Estimated by a model fitted to DFT

I4/mcm Co2B(110) on Fm-3m LaSe(100) by ML-r2SCAN+rVV10 => ideal work of separation 2.5 J/m2
face-centered cubic Th(100) deposited on MgCu2-type ZrW2(100) by ML-r2SCAN+rVV10 => ideal work of separation 3.6 J/m2
hexagonal LaGa2(10-11) deposited on orthorhombic BaZnF4(010) by ML-r2SCAN+rVV10 (remark: this method failed a lab check: work of separation) => ideal work of separation 0.7 J/m2
tetragonal CuAu(101) deposited on CsCl-type TiTc(111) by ML-r2SCAN+rVV10 => ideal work of separation 3.6 J/m2
hexagonal Na3Sb(0001) deposited on cubic CdTe(110) by ML-r2SCAN+rVV10 => ideal work of separation 0.5 J/m2
orthorhombic Nb3B4(001) deposited on tetragonal PbClF(001) by ML-r2SCAN+rVV10 (remark: this method failed a lab check: work of separation) => ideal work of separation 1.2 J/m2
cubic TiC(100) deposited on cubic ZnFe2O4(100) by ML-r2SCAN+rVV10 (remark: this method failed a lab check: work of separation) => ideal work of separation 1.9 J/m2
P4/mmm TiAl(110) on Pnma SrRuO3(100) by ML-r2SCAN+rVV10 => ideal work of separation 3.2 J/m2
Fd-3m MgCu2(111) on P42/nmc HgI2(001) by ML-r2SCAN+rVV10 (remark: this method failed a lab check: work of separation) => ideal work of separation 1.3 J/m2
hexagonal Tm(0001) deposited on cubic GeTe(100) by ML-r2SCAN+rVV10 (remark: this method failed a lab check: work of separation) => ideal work of separation 2.5 J/m2
hexagonal TaSi2(10-11) deposited on cubic BaTe(100) by ML-r2SCAN+rVV10 (remark: this method failed a lab check: work of separation) => ideal work of separation 0.7 J/m2
cubic ZrIr3(110) deposited on orthorhombic Ta5B6(010) by ML-r2SCAN+rVV10 => ideal work of separation 6 J/m2
ZrN(110) with an Al3Sc(111) overlayer by ML-r2SCAN+rVV10 (remark: this method has passed no lab check, and failed one on pairs that react) => ideal work of separation 3 J/m2
Immm CsS(010) on P-3m1 MgBr2(0001) by ML-r2SCAN+rVV10 => ideal work of separation 0.2 J/m2
hexagonal TaB2(0001) deposited on tetragonal ZnGeP2(101) by ML-r2SCAN+rVV10 (remark: this method failed a lab check: work of separation) => ideal work of separation 3.1 J/m2
Fm-3m CoSi2(110) on P-3m1 Sb2Te(0001) by ML-r2SCAN+rVV10 => ideal work of separation 1.2 J/m2